MgHf3N2 (0001) (P63/mmc) / ML-r²SCAN / work function 4.00 eV
amorphous Se0.72Te0.13Ge0.08Si0.07 / ML-r2SCAN+rVV10 (remark: a learned potential made the glass) / density 4.27 g/cm³
amorphous Ca0.42Ge0.35Sn0.23Ox / ML-r²SCAN (remark: a learned potential made the glass) / static dielectric constant 11.7
Ti3MnSiGe7 (I4/m) / ML-GGA-PBEsol / shear modulus 89 GPa
amorphous As91Mg9 oxide / ML-HSE (remark: a learned potential made the glass) / estimated gap with tail states 4.31 eV
Ge6Mo5Pt4O35 (I-4), at 300 K / ML-r²SCAN / isotopically pure lattice thermal conductivity 6.7 W/(m K)
bismuth in ruthenium at 700 K / ML-r²SCAN / free energy of segregation to grain boundaries -1.04 eV
amorphous Se0.55As0.29Ge0.16 / ML-r²SCAN (remark: a learned potential made the glass) / static dielectric constant 10.1
Sr2Mg3S5 (100) (Cmc21) / ML-r²SCAN / ionization potential 5.38 eV
Ti2Ga5Ge (P4/mmm), (101) surface / ML-r²SCAN / surface energy 1.20 J/m2
NaPbInCl6 (P1) / ML-r2SCAN+rVV10 / hole mass 2.96 m_e
ordered Sn0.75Ge0.25 (P-4m2), tin vacancy hopping, path: the easiest / ML-r2SCAN on a learned potential's paths / migration barrier 0.41 eV
film of Ru2Si on 3C-SiC(001) / ML-r²SCAN / interface energy 1.61 J/m²
Sr3Ir electrode on ZrO2 / ML-r²SCAN (remark: a learned potential made the glass) / unrelaxed work of separation 2.72 J/m²
Y2Ag3PdCu4 (P-4m2) / ML-r²SCAN / bulk modulus 101 GPa
ordered Zr0.5Ti0.5Si2 (Amm2) / ML-r²SCAN / resistivity at 300 K 21.4 μΩ cm
Th5BO4 (310) (I4/m) / ML-r²SCAN / work function 2.40 eV
film of Pt3Pb on InAlAs2(001) / ML-r2SCAN with HSE06 band edges (remark: this method failed a lab check) / electron barrier 0.62 eV
amorphous Sb0.42Se0.38Si0.2 / ML-r2SCAN+D3 (remark: a learned potential made the glass) / formation energy -0.10 eV/atom
K3V5O14 (P31m), at 300 K / ML-r²SCAN / isotopically pure lattice thermal conductivity 1.07 W/(m K)
CoH4C3O5 (P21) / ML-HSE / estimated band gap 4.50 eV
Pb0.5Ba0.5HfO3–LaScO3 heterointerface (substrate: LaInO3(001)) / an ML model of a dielectric-dependent hybrid + SOC (remark: this method failed a lab check) / electron barrier from the first layer into the second 1.35 eV
amorphous Te0.94Ag0.06 / ML-r2SCAN with HSE06's shift (remark: a learned potential made the glass; this method failed a lab check) / estimated Tauc gap 0.35 eV
HoCoGa5 (P4/mmm) / ML-r²SCAN / plasma frequency 4.89 eV
Ta3N5(110) covered by Au(001) / ML-r2SCAN+rVV10 (remark: this method failed a lab check) / work of separation 1.17 J/m²
Fm-3m Co2MnSi(110) on Cmc21 SrBi2Ta2O9(100), fit 2 / ML-r2SCAN+rVV10 (remark: this method failed a lab check) / work of separation 1.89 J/m²
amorphous S0.42In0.41Ge0.17 / ML-r2SCAN+rVV10 (remark: a learned potential made the glass) / density 5.00 g/cm³
MnS4O10 (Pnc2) / ML-HSE / estimated band gap 4.58 eV
SnSeS (R3m) / ML-r2SCAN+rVV10 (remark: without LO-TO splitting) / highest zone-center phonon 311 cm-1
two-layer HfS2 slab / ML-r2SCAN+rVV10 (remark: this method failed a lab check) / work of separation 0.273 J/m²
antimony tritelluride (Sb2Te3) (R-3m), tellurium vacancy hopping, ion charge: -2, path: the easiest / ML-r2SCAN+rVV10 on a learned potential's paths / migration barrier 0.83 eV
Sn2Te3 (Fmmm) / ML-r2SCAN+rVV10 / formation energy -0.15 eV/atom